Task: estimate the ML-r²SCAN result for LaP5O14 in P21/c (at 300 K).
Answer: percent of heat-carrying phonon scattering due to four-phonon processes 23.0

Task: estimate the ML-r²SCAN result for CuCdCr4Se8 in F-43m.
Answer: cohesive energy (E_coh) 3.54 eV per atom